crystal & symmetry & functional & ΔH_f [eV atom⁻¹] \\
\hline
F3Mg3Pd10 & P-4m2, tetragonal & ML-DFT-r2SCAN & -0.95 \\
HfO & Fm-3m & ML-r2SCAN+rVV10 & -2.39 \\